Surrogate-model predictions

When P63/mcm Ti5Si3(0001) on Pm-3m NbIr3(100) is calculated with ML-estimated r²SCAN+rVV10, the work of interfacial separation is 5.12 J/m2.